amorphous SiO2/HfO2 with an oxide layer of 50% Tb and 50% Sr by ML-r2SCAN (remark: a learned potential made the glass; this method failed a lab check; the HfO2 is largely crystalline) => threshold voltage shift ΔVth -0.844 V
amorphous SiO2–HfO2 dielectric stack incorporating a layer of B–Sc–O with cation fractions of 75% B and 25% Sc by ML-r2SCAN (remark: a learned potential made the glass; this method failed a lab check; the HfO2 is largely crystalline) => threshold voltage shift ΔVth -0.187 V
amorphous SiO2–HfO2 dielectric stack incorporating a layer of Mo–Sn–O with cation fractions of 75% Mo and 25% Sn by ML-r2SCAN (remark: a learned potential made the glass; this method failed a lab check; the HfO2 is largely crystalline) => threshold voltage shift ΔVth -0.230 V
amorphous SiO2–HfO2 dielectric stack incorporating a layer of B–In–O with cation fractions of 50% B and 50% In by ML-r2SCAN (remark: a learned potential made the glass; this method failed a lab check; the HfO2 is largely crystalline) => threshold voltage shift ΔVth -0.122 V
amorphous SiO2–HfO2 dielectric stack incorporating a layer of Zr–Hg–O with cation fractions of 75% Zr and 25% Hg by ML-r2SCAN (remark: a learned potential made the glass; this method failed a lab check; the HfO2 is largely crystalline) => threshold voltage shift ΔVth -0.457 V
amorphous SiO2–HfO2 dielectric stack incorporating a layer of Ac–Ta–O with cation fractions of 75% Ac and 25% Ta by ML-r2SCAN (remark: a learned potential made the glass; this method failed a lab check; the HfO2 is largely crystalline) => threshold voltage shift ΔVth -0.496 V
amorphous SiO2–HfO2 dielectric stack incorporating a layer of Ti–Nd–O with cation fractions of 75% Ti and 25% Nd by ML-r2SCAN (remark: a learned potential made the glass; this method failed a lab check; the HfO2 is largely crystalline) => threshold voltage shift ΔVth -0.186 V
amorphous SiO2/HfO2 gate stack with 3.6×10¹⁴ cations/cm² in its 50% Ba–50% Cs oxide dipole layer by ML-r2SCAN (remark: a learned potential made the glass; this method failed a lab check; the HfO2 is largely crystalline) => threshold voltage shift ΔVth -1.845 V
amorphous SiO2/HfO2 with an oxide layer of 75% Li and 25% Ce by ML-r2SCAN (remark: a learned potential made the glass; this method failed a lab check; the HfO2 is largely crystalline) => threshold voltage shift ΔVth -0.840 V
amorphous SiO2–HfO2 dielectric stack incorporating a layer of Li–Zr–O with cation fractions of 75% Li and 25% Zr by ML-r2SCAN (remark: a learned potential made the glass; this method failed a lab check; the HfO2 is largely crystalline) => threshold voltage shift ΔVth -0.739 V
amorphous SiO2–HfO2 dielectric stack incorporating a layer of Nd–Hg–O with cation fractions of 75% Nd and 25% Hg by ML-r2SCAN (remark: a learned potential made the glass; this method failed a lab check; the HfO2 is largely crystalline) => threshold voltage shift ΔVth -0.759 V
amorphous SiO2–HfO2 dielectric stack incorporating a layer of Mo–W–O with cation fractions of 50% Mo and 50% W by ML-r2SCAN (remark: a learned potential made the glass; this method failed a lab check; the HfO2 is largely crystalline) => threshold voltage shift ΔVth -0.217 V